These calculated values have been blurred a little, so none is exact

1. monoclinic HfO₂ (P2₁/c, monoclinic), H in an interstitial position neighboring W incorporated on the Hf sublattice: approximate DFT-HSE06 E_bind (positive if bound) for E_F at midgap -0.05 eV